Estimates, from a fitted model

Columns: ML-estimated fundamental gap [electron-volts]; ML-estimated bulk modulus [GPa]; ML-estimated average atomic volume [Å³]; ML-estimated Debye temperature [K]; ML-estimated maximum zone-centre phonon frequency [meV]
Na2GeZnSe4 2.38 28.6 23.9 210 37.0
Al0.64In0.1105Pb0.0195Ga0.23N 3.82 184 11.31 696 100
I-42d GaCuSe0.3S1.7 2.28 88 19.12 332 45.7
HfRb6Se8Si 2.22 18.0 34.1 146 54.2
LaCu3Te3 0.53 54 24.1 215 23.0
Er3Mg0.5Ti0.02Si0.98S7 2.56 74 20.5 303 65.6
Mn0.6Zn0.4Cr2S4 1.57 91 18.10 365 49.2
Bi2FeI2O11 2.21 92 13.56 309 97.0
BaMn0.4Ca1.6P2 1.15 46.8 27.1 286 43.2
P63mc ZnN0.05S0.95 3.40 79 19.41 343 52.0
Al0.97In0.03Sb 1.66 56 29.1 290 41.3
Sm4Te3O4 1.46 79 21.3 247 55.3
SbSeCl 1.96 25.5 26.8 165 32.4
Zn3SbAsS3 1.38 51 22.0 277 42.9
Cs2ZnS2 4.03 21.2 32.8 163 40.6
Na2SiGa2Te6 1.72 20.3 31.5 153 48.4